Within ML-HSE06+SOC, InₓGa₁₋ₓAs (x = 0.3125)/InₓAl₁₋ₓSb (x = 0.125), strained to InP (001) is found to have a predicted Eg(In₀.₃₁₂₅Ga₀.₆₈₇₅As) of 0.57 eV.

Within ML-r2SCAN+rVV10, Si₈H₁₂FNO₃ (P1, triclinic) is found to have a transverse elastic wave velocity vt of 2.06 km/s.

Within ML-r2SCAN+U, ScCaO3 (Pnma) is found to have an absorptive part of the interband relative permittivity at 3 eV of 0.195.

Within ML-r2SCAN, In₃Ge₂Pd₁₀Ru₄ (Immm, orthorhombic) is found to have a reflectivity at the dip wavelength of 55.5 %.

Rb2LiVBr6 (C2/m) was studied in ML-r2SCAN+U+rVV10 shifted to the HSE06 gap, where its predicted absorption onset energy minus bandgap equals 0.168 eV.

Li₃SbPd₂Se₆ (P1̄, triclinic) was studied in ML-r2SCAN, where its volumetric mass density equals 5.44 g cm⁻³.

Within ML-r2SCAN, CsV₃O₈ (cesium trivanadate) (P3̄, trigonal) is found to have a predicted Eg^dir (with SOC) of 2.28 eV.

Nb(110) on β-YF3-structured YF₃(111) was studied in ML-r2SCAN+rVV10 (remark: this method failed a lab check), where its wetting angle θ equals 128 °.